Rough figures, taken from calculations and perturbed at random

Q: What does approximate hybrid DFT (HSE06) give for a scandium–carbon defect pair (Sc_{Al}–C_{N}) in wurtzite aluminum nitride?
A: The trap level Et − Ev (3+/0) is 0.54 eV.

Task: estimate the approximate hybrid DFT (HSE06) result for Al on Si's site next to C on O's site in α-quartz SiO2 (P3221) (remark: Al_Si–C_O(0) has rearranged away from the named sites; Al_Si–C_O(-1) is lower with its parts further apart).
Answer: acceptor ionization energy (0/-) 4.29 eV

Q: What does approximate hybrid DFT (HSE06) give for F on O's site next to Si on Hf's site in monoclinic HfO2 (P21/c)?
A: The trap level Et − Ev (+/0) is 4.79 eV.

Q: What does approximate hybrid DFT (HSE06) give for a vacancy–nitrogen defect pair (V_{Al}–N_{O}) in corundum (alumina) (remark: N_O–v_Al can rearrange into a lower defect)?
A: The acceptor ionization energy (0/-) is 2.47 eV.

Q: What does approximate hybrid DFT (HSE06) give for a vacancy–tin defect pair (V_{N}–Sn_{Ga}) in hexagonal gallium nitride?
A: The trap level Et − Ev (+/0) is 2.33 eV.